Please note that all values here are machine-learned estimates of the indicated method's results, not actual calculations or measurements. Some random noise has been added.

Checked the ML-predicted DFT-r2SCAN interface segregation energy for As on a host lattice site at the Si (001) face beneath a layer of a-Zr0.7La0.3O1.85 (remark: an idealized interface; a learned potential made the glass) and got -0.8 eV.
Q: What is the ML-predicted DFT-r2SCAN segregation energy (minimum dopant energy over interface sites minus its energy within the semiconductor) for substitutional Sb at the interface that SiGe (110) forms with PdCu3 (remark: an idealized interface)? A: -0.9 eV.
Question: For the Nb3In (relaxed from COD 1538629)/Si (111) heterointerface hosting one Sc atom in an interstitial position (remark: an idealized interface), what is the segregation energy per atom (most stable interface position minus a position inside the semiconductor) in ML-predicted DFT-r2SCAN? Answer: -2.7 eV.
Evaluating the interfacial segregation energy (energy at the preferred interface site, taking the semiconductor interior as zero) for the Fe interstitial at the plane of contact between Rh2Si and Si (111) (remark: an idealized interface) with ML-predicted DFT-r2SCAN gives about -1.9 eV.
For reference, the ML-predicted DFT-r2SCAN segregation energy per atom (most stable interface position minus a position inside the semiconductor) for an interface between Nb6C5 and Si (111) containing one H atom in an interstitial position (remark: an idealized interface) is -1.5 eV.
Modelling substitutional P on the Si site sitting between the Lu film and the Si (110) surface (remark: an idealized interface) with ML-predicted DFT-r2SCAN, one finds that the segregation energy (energy change on moving the dopant from inside the semiconductor to its most stable interface site) is about -1.1 eV.
For the bulk-to-interface segregation energy for the Ta interstitial at the plane of contact between Y3Si5 (AlB2 type with ordered vacancies) and SiGe (110) (remark: an idealized interface), the ML-predicted DFT-r2SCAN value is -1.87 eV.
In this work, the interface segregation energy (referenced to the dopant inside the semiconductor, negative if the best interface site attracts it) for Sn on the Ge sublattice at the junction of CaGe and Ge (001) (remark: an idealized interface) at the ML-predicted DFT-r2SCAN level is -0.2 eV.
The ML-predicted DFT-r2SCAN data give the segregation energy per atom (most stable interface position minus a position inside the semiconductor) for substitutional Zn on the Si site at the interface of TaNi2Ga on Si (110) (remark: an idealized interface) as -1.7 eV.
If you need the segregation energy (dopant energy at the best interface site minus that inside the semiconductor) for a substitutional B atom placed at the Sc5Si3-on-SiGe (001) interface (remark: an idealized interface), ML-predicted DFT-r2SCAN gives about -0.7 eV.
When N at an interstitial site placed at the Rh2Si-on-Si (110) interface (remark: an idealized interface) is treated with ML-predicted DFT-r2SCAN, the segregation energy (final minus initial energy as the dopant leaves the semiconductor interior for the best interface site) is -1.5 eV.
Within the ML-predicted DFT-r2SCAN approximation, the segregation energy per dopant atom for one Fe atom in an interstitial position at the Si (001) face beneath a layer of V3Ir (relaxed from COD 1523683) (remark: an idealized interface) takes the value -2.6 eV.
In the case of the N_Si substitutional defect at the interface between Hf3Si2 (U3Si2 type) and Si (111) (remark: an idealized interface), the segregation energy per atom (most stable interface position minus a position inside the semiconductor) from ML-predicted DFT-r2SCAN is -3.2 eV.
This section concerns Hf5Ge3 on Ge (111) with the Co_i defect at the interface (remark: an idealized interface), whose minimum segregation energy (interface minus semiconductor interior, at the most favourable site) in ML-predicted DFT-r2SCAN is about -2.1 eV.
ML-predicted DFT-r2SCAN segregation energy per dopant atom for an extra Pd atom between lattice sites sitting between the ScGe (CrB type) film and the SiGe (110) surface (remark: an idealized interface): -1.4 eV.
With the ML-predicted DFT-r2SCAN functional, the interface segregation energy (lowest-energy interface site minus semiconductor bulk site) for the Nb_i defect sitting between the Hf2Cu film and the Si (110) surface (remark: an idealized interface) works out to -1.8 eV.
